Approximate values: calculated results with some random noise added.

For reference, the approximate DFT-r2SCAN charge-state transition level (0/-) referenced to the VBM for vanadium at the Si position neighboring B at the C position in 4H-SiC is 1.84 eV.
Approximate r²SCAN+rVV10 work of separation per unit area for a film of tetragonal Nb<sub>4</sub>O<sub>5</sub>(100) on orthorhombic BaTiO<sub>3</sub>(010) (remark: this method failed a lab check: work of separation): 2.40 J/m2.
Method: approximate DFT-r2SCAN; property: (0 1 0) in-plane migration barrier (upper bound); structure: interstitial Fe diffusion in polar orthorhombic HfO<sub>2</sub> (q = 0, unpaired electrons: 2); value: about 1.4 eV.
Our approximate DFT-HSE06 estimate of the charge-state transition level (+/0) under the CBM for a Zn<sub>Al</sub>-Ge<sub>Al</sub> pair in corundum (Al<sub>2</sub>O<sub>3</sub>) is about 7.33 eV.
For the migration barrier in all three dimensions for interstitial B diffusion in α-quartz SiO<sub>2</sub> (q = -1) (remark: The r2SCAN search in the smaller supercell gave a path whose top lies 0.4 eV above this path's highest saddle in that same cell), the approximate DFT-r2SCAN value is about 1.87 eV.
Approximate r²SCAN+rVV10 with HSE06 band edges | the BiOCl/Mg(OH)<sub>2</sub> vdW heterojunction (remark: unreliable, as it has next to no gap) | conduction-band edge of BiOCl above that of Mg(OH)<sub>2</sub> | -2.9 eV
Going by approximate DFT-HSE06, the metastable charge-state transition level (+/0) referenced to the VBM for a F<sub>O</sub> center in zircon-type HfSiO<sub>4</sub> should be 6.19 eV.
The approximate DFT-r2SCAN prediction for the segregation energy at the most favorable site of Mo alloyed with C (T = 500 K) is -2.90 eV.
